Surrogate-model predictions

Within estimated r2SCAN+rVV10, an I4_1md NbP(001)/Pm-3n Nb3Sn(100) junction is found to have a work of separation W_sep of 4.3 J m-2.
an I4/mmm In(101)/Ia-3 Lu2O3(110) junction was studied in estimated r2SCAN+rVV10 (remark: this method failed a lab check: work of separation), where its work of separation W_sep equals 0.9 J m-2.
a P4/mmm MnIr(110)/Fm-3m Co2MnAl(111) junction was studied in estimated r2SCAN+rVV10, where its work of separation W_sep equals 4.6 J m-2.
a Fm-3m NdSe(100)/Pm-3m LuPd(111) junction was studied in estimated r2SCAN+rVV10, where its work of separation W_sep equals 1.6 J m-2.
the Ti(0001)/orthorhombic perovskite-structured LaInO3(001) interface was studied in estimated r2SCAN+rVV10 (remark: this method failed a lab check: a work of adhesion's change between two substrates), where its work of separation W_sep equals 4.2 J m-2.
Within estimated r2SCAN+rVV10, a Fm-3m Pt(111)/P4/mmm FeNi(101) junction is found to have a work of separation W_sep of 4.9 J m-2.
Within estimated r2SCAN+rVV10, Cmce CoGe2(110) on Ima2 Sr2In2O5(100) (remark: this method failed a lab check: work of separation) is found to have a work of separation W_sep of 3 J m-2.
Within estimated r2SCAN+rVV10, a Fm-3m Cu(110)/F-43m HfPdSn(100) junction (remark: this method failed a lab check: work of separation) is found to have a work of separation W_sep of 2.8 J m-2.
Within estimated r2SCAN+rVV10, a Pnma TiSi(210)/I4_1/amd Mo2N(101) junction is found to have a work of separation W_sep of 3.9 J m-2.
Within estimated r2SCAN+rVV10, a P6_3/mmc CaIn2P2(10-10)/R-3m RbSmS2(10-14) junction is found to have a work of separation W_sep of 0.6 J m-2.
Within estimated r2SCAN+rVV10, a Pm-3m TbHg(111)/P4/mbm Nb3B2(100) junction is found to have a work of separation W_sep of 3.4 J m-2.
an I-42m Cu2CdGeTe4(001)/F-43m LiAlGe(110) junction was studied in estimated r2SCAN+rVV10, where its work of separation W_sep equals 0.8 J m-2.
a P4/mmm FePt(001)/Pm-3m Sc3InN(100) junction was studied in estimated r2SCAN+rVV10, where its work of separation W_sep equals 3.5 J m-2.
Within estimated r2SCAN+rVV10, a P4/mmm CoPt(001)/Pm-3m KMgH3(100) junction (remark: this method failed a lab check: work of separation) is found to have a work of separation W_sep of 0.9 J m-2.
Within estimated r2SCAN+rVV10, an Im-3m W(100)/Fd-3m ZnAl2S4(100) junction (remark: this method failed a lab check: work of separation) is found to have a work of separation W_sep of 2.6 J m-2.
I4/mmm HfH2(112) on Pnna BiTaO4(110) was studied in estimated r2SCAN+rVV10 (remark: this method failed a lab check: work of separation), where its work of separation W_sep equals 2.5 J m-2.
Within estimated r2SCAN+rVV10, Fm-3m CaSe(100) on Fm-3m PbF2(111) is found to have a work of separation W_sep of 0.7 J m-2.
Within estimated r2SCAN+rVV10, I4/mcm Nb5Si3(101) on P2/c GdTaO4(001) (remark: this method failed a lab check: work of separation) is found to have a work of separation W_sep of 1.8 J m-2.
Within estimated r2SCAN+rVV10, Ir(111) on LaGaO3(010) (orthorhombic perovskite structure) (remark: this method failed a lab check: a work of adhesion's change between two substrates) is found to have a work of separation W_sep of 2.2 J m-2.
a P4_2/mnm Ti2N(110)/P6_3/mmc Tc(0001) junction was studied in estimated r2SCAN+rVV10, where its work of separation W_sep equals 4.5 J m-2.
Within estimated r2SCAN+rVV10, a Fddd TiGe2(111)/P2_1/c HfO2(111) junction (remark: this method failed a lab check: work of separation) is found to have a work of separation W_sep of 0.9 J m-2.
a Fm-3m VN(100)/P6_3mc GaN(10-10) junction was studied in estimated r2SCAN+rVV10 (remark: this method failed a lab check: work of separation), where its work of separation W_sep equals 1.6 J m-2.
a Fm-3m Pd(111)/P4_132 Nb3Al2C(100) junction was studied in estimated r2SCAN+rVV10, where its work of separation W_sep equals 4.5 J m-2.
a Cmcm HfTe5(010)/P4/mmm NbIr(100) junction was studied in estimated r2SCAN+rVV10, where its work of separation W_sep equals 2 J m-2.
a Cmcm NiB(010)/F-43m ScPtSb(110) junction was studied in estimated r2SCAN+rVV10 (remark: this method failed a lab check: work of separation), where its work of separation W_sep equals 2.1 J m-2.
I4/mmm In(110) on I-4 Ni3P(101) was studied in estimated r2SCAN+rVV10, where its work of separation W_sep equals 2.4 J m-2.
Within estimated r2SCAN+rVV10, a Fm-3m Pd(110)/I-42m Cu2CdSnS4(001) junction (remark: this method failed a lab check: work of separation) is found to have a work of separation W_sep of 1.7 J m-2.
Fm-3m Al(111) on P-3m1 SrMg2As2(0001) was studied in estimated r2SCAN+rVV10 (remark: this method failed a lab check: work of separation), where its work of separation W_sep equals 0.8 J m-2.
the Pd(001)/TaN(10−10) (tungsten carbide type) interface was studied in estimated r2SCAN+rVV10 (remark: this method has passed no lab check, and failed one on pairs that react), where its work of separation W_sep equals 2.4 J m-2.
Within estimated r2SCAN+rVV10, a Pnma Ir2Si(001)/Fm-3m ScS(100) junction is found to have a work of separation W_sep of 2.4 J m-2.
a F-43m ZnSe(110)/R-3m Ba3As2O8(01-12) junction was studied in estimated r2SCAN+rVV10, where its work of separation W_sep equals 0.9 J m-2.
a Fm-3m K2SiF6(110)/Pm-3m TlBr(110) junction was studied in estimated r2SCAN+rVV10, where its work of separation W_sep equals 0.4 J m-2.